crystal	space group	theory	result
iron nitride FeN	No. 225	ML-r²SCAN	orientation-averaged linear expansion coefficient α(300 K) 10.4 ppm/K
AgSc2AsTe2	R-3m	ML-r2SCAN+rVV10, quasi-harmonic to first order	r²SCAN orientation-averaged coefficient of linear thermal expansion at 300 K 15.8 ppm/K
iridium oxide Ir₁₆O₇	No. 217	ML-r2SCAN, quasi-harmonic to first order	r²SCAN orientation-averaged coefficient of linear thermal expansion at 300 K 5.1 ppm/K
nickel vanadium oxide NiV₂O₄	No. 88	ML-r2SCAN+U	orientation-averaged linear expansion coefficient α(300 K) 5.7 ppm/K
V4Co7Ge6	Im-3m	ML-r²SCAN	orientation-averaged linear expansion coefficient α(300 K) 11.2 ppm/K
La₂Zn₆Ag₃GeAu₄	No. 146	ML-r2SCAN, quasi-harmonic to first order	r²SCAN orientation-averaged coefficient of linear thermal expansion at 300 K 17.1 ppm/K
CaLa2Sn9	P4/nmm	ML-r2SCAN, quasi-harmonic to first order	r²SCAN orientation-averaged coefficient of linear thermal expansion at 300 K 19.5 ppm/K
LaSc₃AlCo₃Ag	No. 12	ML-r2SCAN, quasi-harmonic to first order	r²SCAN orientation-averaged coefficient of linear thermal expansion at 300 K 11.5 ppm/K
Sn4OS3	Pmn21	ML-r²SCAN	orientation-averaged linear expansion coefficient α(300 K) 15.3 ppm/K
La₈As₇N	No. 216	ML-r²SCAN	orientation-averaged linear expansion coefficient α(300 K) 9.0 ppm/K
SrTa₂SbPd₄Au₂	No. 1	ML-r²SCAN	orientation-averaged linear expansion coefficient α(300 K) 11.8 ppm/K
magnesium nickel silicide MgNi₃Si₂	No. 164	ML-r2SCAN+rVV10, quasi-harmonic to first order	r²SCAN orientation-averaged coefficient of linear thermal expansion at 300 K 14.5 ppm/K